{"formula": "Al2Ge2Y", "sg": "I4/mmm, tetragonal", "xc": "ML-DFT-r2SCAN", "worst-axis ρ_0λ [×10⁻¹⁶ Ω m²]": 23.6}